A fitted model's guesses for known or invented materials (not simulated directly)

a-SiMgTiOxNy (Si:Mg:Ti = 72:19:9, O:N = 91:9) | ML-r2SCAN (remark: a learned potential made the glass) | estimated bandgap with tail states 2.64 eV
a-Mg₀.₅₆Si₀.₃Al₀.₁₄O₁.₃₇ | ML-r2SCAN (remark: a learned potential made the glass) | estimated bandgap with tail states 4.05 eV